Surrogate-model predictions

At the estimated r2SCAN level, Au migration by the interstitial mechanism in LaAlO3 [R-3c] (rhombohedral, charge +1) shows a migration barrier of 1.15 eV. At the estimated HSE06 level, Cl on C's site next to F on C's site in 4H-SiC [P63mc] (remark: shallow levels aren't counted) shows a transition level above valence band (+3/+2) of 1.5 eV. At the surrogate HSE06 level, the Be_In–Al_In pair in zinc blende InP [F-43m, cubic] shows a binding energy (positive if they attract) (between neutral defects) of -0.06 eV. At the ML-predicted HSE06 level, the Na_i–P_O pair in α-quartz SiO2 shows a binding energy (positive if they attract) (Fermi level at the valence band's top) of -1.44 eV. According to ML-predicted HSE06, the La_In–Hf_Ga pair in CuAu-I ordered In0.5Ga0.5As [P-4m2, tetragonal] (chemically ordered alloy) has a binding energy (positive if they attract) (Fermi level at the conduction band's bottom) of 0 eV. According to ML-predicted HSE06, the selenium–vacancy pair moving on the oxygen sublattice in corundum Al2O3 [R-3c, rhombohedral] (2+ charge state) has a migration barrier of 2.78 eV. At the surrogate HSE06 level, the Mn_Al–C_As pair in zinc blende AlAs (remark: shallow levels aren't counted) shows a transition level above valence band (-1/-2) of 1.42 eV. According to estimated HSE06, Cu on Mo's site next to Re on Mo's site in 2H-MoS2 [P63/mmc] (remark: shallow levels aren't counted) has a transition level above valence band (0/-1) of 0.32 eV. At the surrogate HSE06 level, the P_S–Na_Zn pair in zinc blende ZnS [F-43m, cubic] (remark: shallow levels aren't counted) shows a transition level below conduction band (-1/-2) of 1.57 eV. According to estimated HSE06, an interstitial vanadium atom paired with an interstitial lithium atom in monoclinic HfO2 (remark: shallow levels aren't counted) has a transition level above valence band (0/-1) of 5.29 eV. At the ML-r2SCAN level, chromium diffusing interstitially in anatase TiO2 [I41/amd, tetragonal] (2+ charge state) shows a migration barrier of 1.03 eV. According to ML-HSE06, the Se_O–P_O pair in zircon (ZrSiO4) has a binding energy (positive if they attract) (P_O(+3) + Se_O(0) → P_O–Se_O(+3)) of 1.57 eV. According to ML-predicted HSE06, the Ti_W–Al_W pair in 2H-WSe2 [P63/mmc, hexagonal] has a binding energy (positive if they attract) (Al_W(-2) + Ti_W(-1) → Al_W–Ti_W(-3)) of -0.47 eV. At the surrogate HSE06 level, the Sn_Hf–Cu_Si pair in HfSiO4 [I41/amd, tetragonal] shows a binding energy (positive if they attract) (between neutral defects) of 0.35 eV. At the ML-predicted HSE06 level, Ni on Zn's site next to a vacancy of Zn in wurtzite ZnO [P63mc] shows a binding energy (positive if they attract) (Ni_Zn(+1) + v_Zn(+1) → Ni_Zn–v_Zn(+2)) of 0.65 eV. At the ML-predicted HSE06 level, the F_O–Ba_Zr pair in baddeleyite (ZrO2) shows a binding energy (positive if they attract) (Ba_Zr(0) + F_O(+1) → Ba_Zr–F_O(+1)) of 0.61 eV. According to estimated r2SCAN, Sn migration by the vacancy mechanism in TaC [Fm-3m] (rock-salt, on C's site, paired with a vacancy of C) has a migration barrier of 4.72 eV. At the ML-predicted HSE06 level, the Hf_Sn–F_O pair in tetragonal rutile SnO2 shows a binding energy (positive if they attract) (F_O(+1) + Hf_Sn(0) → F_O–Hf_Sn(+1)) of 0.15 eV. According to ML-estimated HSE06, Ca on Hf's site next to interstitial O in HfZrO4 [Pc] (an ordered alloy) has a binding energy (positive if they attract) (Fermi level at mid-gap) of 0 eV. According to ML-r2SCAN, the oxygen–vacancy pair moving on the tungsten sublattice in bcc W [Im-3m, cubic] has a migration barrier of 1.74 eV. At the surrogate HSE06 level, Mo on In's site next to Na on In's site in bixbyite In2O3 [Ia-3] (remark: shallow levels aren't counted) shows a transition level above valence band (+1/0) of 2.39 eV. At the ML-estimated HSE06 level, the Te_Si–Pd_Si pair in Si-I shows a binding energy (positive if they attract) (Pd_Si(-1) + Te_Si(+1) → Pd_Si–Te_Si(0)) of 1.5 eV. At the surrogate HSE06 level, the Mn_i–Co_Ge pair in Ge-I shows a binding energy (positive if they attract) (Co_Ge(0) + Mn_i(+1) → Co_Ge–Mn_i(+1)) of 1 eV. According to ML-predicted HSE06, the Ni_i–Al_Si pair in sinoite (Si2N2O) (remark: shallow levels aren't counted) has a transition level above valence band (+1/0) of 1.16 eV. At the ML-r2SCAN level, hafnium diffusing interstitially in wurtzite AlN [P63mc, hexagonal] (2+ charge state) shows a migration barrier of 1.99 eV. At the ML-predicted HSE06 level, an interstitial vanadium atom paired with a lanthanum-site vacancy in A-La2O3 shows a binding energy (positive if they attract) (Fermi level at the conduction band's bottom) of 0.23 eV. At the surrogate HSE06 level, Ga on Ca's site next to Mg on Ca's site in CaF2 [Fm-3m] (remark: shallow levels aren't counted) shows a transition level above valence band (-2/-3) of 9.27 eV. According to estimated HSE06, the Se_S–Al_W pair in 2H-WS2 (remark: shallow levels aren't counted) has a transition level above valence band (-1/-2) of 0.56 eV. According to ML-HSE06, Se on N's site next to Zn on B's site in BN [F-43m] (remark: shallow levels aren't counted) has a transition level above valence band (+1/0) of 0.64 eV. At the surrogate HSE06 level, the Co_i–P_Zn pair in sphalerite ZnTe shows a binding energy (positive if they attract) (P_Zn(-1) + Co_i(+1) → P_Zn–Co_i(0)) of 0.91 eV. At the ML-predicted HSE06 level, interstitial Ga next to interstitial N in wurtzite GaN [P63mc] shows a binding energy (positive if they attract) (Ga_i(+2) + N_i(0) → Ga_i–N_i(+2)) of 2.69 eV. According to estimated r2SCAN, the germanium–vacancy pair moving on the iridium sublattice in fcc Ir [Fm-3m, cubic] has a migration barrier of 2.11 eV.